Ba3Ge4Si2 in C2/m, no. 12 by ML-r2SCAN meta-GGA -> unscreened plasma frequency 2.85 eV